Neural-network predictions for materials that may not exist (not calculations):

With ML-DFT-r2SCAN, we obtain for the (011) surface of Sn5AlLuMg2Ba3O18 (P21/m) an ionization potential (IP) of 5.3 eV. Calculations on RuAl(110) on Al2O3(01−12) (corundum type) with ML-r2SCAN+rVV10 with HSE06 band edges yield an n-type Schottky barrier of 4.1 eV. With ML-r2SCAN+rVV10 with HSE06 band edges, we obtain for arsenic substituting for silicon in silicon(IV) selenide (Ibam) (remark: further charges may be stable) a (+1/0) level relative to the valence band maximum of 0.9 eV. With ML-DFT-r2SCAN, we obtain for MgPbAs2O8 (C2/c) a mh of 3.2 m₀. With ML-r2SCAN+rVV10, we obtain for amorphous Al93Zn7 oxide (remark: a learned potential made the glass) an energy of formation from the elements of -3.1 eV atom⁻¹. With ML-r2SCAN+rVV10, we obtain for I41/amd Sn(100) on I4/mmm In(101) (remark: this method failed a lab check) an ideal work of separation (W_sep) of 0.9 J/m². Calculations on HoN(100) [Fm-3m] on top of ZrTe5(010) [Cmcm] with ML-r2SCAN+rVV10 (remark: this method failed a lab check) yield an ideal work of separation (W_sep) of 0.5 J/m². Calculations on the Ti-Rh-Pt-Zn compound Ti4Rh2PtZn (R-3m) with ML-DFT-r2SCAN yield a shear modulus G of 43 GPa. With ML-r2SCAN with hybrid band edges, we obtain for an amorphous Dy0.6Ga0.4O1.5/GaN gate stack (remark: a learned potential made the glass; this method failed a lab check; 4f levels left out) a conduction band discontinuity (Dy0.6Ga0.4O1.5 relative to GaN) of 1.1 eV. Calculations on cubic potassium hexafluoroantimonate(V) with ML-DFT-r2SCAN yield a shear modulus G of 9 GPa. With ML-DFT-HSE06, we obtain for Sb vacancy in MgSnSb2 (I-42d) (remark: further charges may be stable) a (+1/0) level relative to the valence band maximum of 0.2 eV. Calculations on the (10-12) surface of MoCu2 (P6/mmm) with ML-DFT-r2SCAN yield a vacuum work function of 4.4 eV. Calculations on Y3Al2Sn2 (Immm) with ML-PBEsol with spin–orbit coupling yield a room-temperature resistivity of 42 μΩ·cm. Calculations on Zn3BeS4 (zinc beryllium sulfide) (I-42m) with ML-r2SCAN, quasi-harmonic to first order yield a r2SCAN-calculated average linear thermal expansivity at room temperature of 7 ppm/K. Calculations on bilayer CoS with ML-r2SCAN+rVV10 (remark: this method failed a lab check) yield a work of adhesion (Wad) of 0.41 J/m². With ML-r2SCAN+rVV10, we obtain for ZnGeP2(100) [I-42d] on top of KYS2(10-14) [R-3m] (remark: this method failed a lab check) an ideal work of separation (W_sep) of 0.6 J/m².